Estimated by a model fitted to DFT

With ML-estimated HSE06, we obtain for substitutional Y on the Al site adjacent to a single Sn atom replacing Al in theta-Al2O3 (remark: shallow levels aren't counted) a +1/-1 ionization level above the VBM of 5.01 eV.
Calculations on the Ag_Si-Na_i complex in diamond cubic Si with estimated HSE06 (remark: shallow levels aren't counted) yield a -1/-2 level relative to the VBM of 1.14 eV.
With surrogate HSE06, we obtain for a nearest-neighbor pair of phosphorus substituting for nitrogen and hafnium substituting for aluminum in wurtzite AlN [P63mc] a defect-pair binding energy for Hf_Al(+1) + P_N(+2) → Hf_Al–P_N(+3) of -0.84 eV.
Calculations on a nearest-neighbor pair of titanium in place of one aluminum atom and nitrogen substituting for arsenic in B3 AlAs with estimated HSE06 yield a binding energy (Fermi level at the valence band's top) of 0.12 eV.